Surrogate-model predictions for materials that may not exist (not first-principles results):

Aluminum dissolved at low concentration in α-tantalum metal was studied in ML-r²SCAN, where its impurity solution energy relative to its pure element equals -0.41 eV.